ML estimates for known or invented materials (not simulated directly).

Calculations on a single Sn ↔ Nb site swap in Nb$_{4}$Sn$_{2}$C (space group No. 227) (charge: 0) with ML-r2SCAN meta-GGA yield an antisite pair formation energy (nearby sites) of 3.2 eV. Calculations on Al and Ga on each other's sites in Ga3AlSb4 (space group P-43m) (charge: 0) with ML-r2SCAN+rVV10 yield an antisite pair formation energy (nearby sites) of 0.0 eV. With ML-r2SCAN meta-GGA, we obtain for a single Ge ↔ Y site swap in YAgAl$_{4}$Ge$_{2}$ (space group No. 166) (charge: 0) an antisite pair formation energy (nearby sites) of 4.1 eV. Calculations on Al and Ag on each other's sites in YAg4Al8 (space group I4/mmm) (charge: 0) with ML-r2SCAN meta-GGA yield an antisite pair formation energy (nearby sites) of 0.2 eV. Calculations on Sb and In on each other's sites in La5In2Sb (space group I4/mcm) (charge: 0) with ML-r2SCAN+rVV10 yield an antisite pair formation energy (nearby sites) of 0.3 eV. Calculations on a single Bi ↔ Cl site swap in Bi$_{4}$MoAu$_{2}$Cl$_{6}$O$_{9}$ (space group No. 1) (charge: 0) with ML-r2SCAN meta-GGA yield an antisite pair formation energy (nearby sites) of 2.6 eV. Calculations on a single Mg ↔ Cd site swap in MgCd$_{3}$O$_{4}$ (space group No. 31) (charge: 0) with ML-r2SCAN meta-GGA yield an antisite pair formation energy (nearby sites) of 0.0 eV. With ML-r2SCAN meta-GGA, we obtain for a single La ↔ Zn site swap in La$_{6}$Zn$_{5}$ (space group No. 71) (charge: 0) an antisite pair formation energy (nearby sites) of 1.5 eV. Calculations on a single Sn ↔ Y site swap in YCd$_{2}$Sn (space group No. 123) (charge: 0) with ML-r2SCAN meta-GGA yield an antisite pair formation energy (nearby sites) of 2.5 eV. With ML-r2SCAN meta-GGA, we obtain for Co and In on each other's sites in MgCoIn (space group P-62m) (charge: 0) an antisite pair formation energy (nearby sites) of 0.8 eV. Calculations on a single Ir ↔ Te site swap in PIrTeO$_{6}$ (space group No. 163) (charge: 0) with ML-r2SCAN meta-GGA yield an antisite pair formation energy (nearby sites) of 1.4 eV. With ML-r2SCAN meta-GGA, we obtain for a single Ir ↔ Ag site swap in Ag$_{3}$Ir (space group No. 221) (charge: 0) an antisite pair formation energy (nearby sites) of 0.4 eV.